GaSb/In0.3125Ga0.6875As0.3125Sb0.6875, strained to InP (001)
functional: ML-HSE06 with spin–orbit coupling
remark: this method failed a lab check
conduction band offset (second layer relative to the first layer): -0.43 eV

In0.8125Al0.1875As0.625P0.375/In0.25Al0.25Ga0.5As, strained to In0.875Al0.125As (001)
functional: ML-HSE06 with spin–orbit coupling
remark: this method failed a lab check
conduction band offset (second layer relative to the first layer): 0.03 eV

Cd0.3125Mg0.6875S0.625Te0.375/Ga0.9375In0.0625Sb, strained to GaAs0.625Sb0.375 (110)
functional: ML-HSE06 with spin–orbit coupling
remark: this method failed a lab check
conduction band offset (second layer relative to the first layer): -0.09 eV

Al0.5Ga0.5As/Zn0.375Cd0.625S on GaAs(001)
functional: ML-HSE06 with spin–orbit coupling
remark: this method failed a lab check
conduction band offset (second layer relative to the first layer): -0.83 eV

Ga0.8125In0.1875Sb/Zn0.3125Hg0.6875Se, strained to AlAs0.125Sb0.875 (001)
functional: ML-HSE06 with spin–orbit coupling
remark: this method failed a lab check
conduction band offset (second layer relative to the first layer): -0.99 eV

Mg0.875Cd0.125S/Cd0.5Zn0.5S, strained to In0.75Ga0.25P (110)
functional: ML-HSE06 with spin–orbit coupling
remark: this method failed a lab check
conduction band offset (second layer relative to the first layer): -0.82 eV

Mg0.25Zn0.75Se/AlP0.125As0.875, strained to GaSb (001)
functional: ML-HSE06 with spin–orbit coupling
remark: this method failed a lab check
conduction band offset (second layer relative to the first layer): 0.00 eV

Ga0.625In0.375Sb/Ga0.6875Al0.3125Sb, strained to Al0.1875Ga0.8125Sb (001)
functional: ML-HSE06 with spin–orbit coupling
remark: this method failed a lab check
conduction band offset (second layer relative to the first layer): 0.38 eV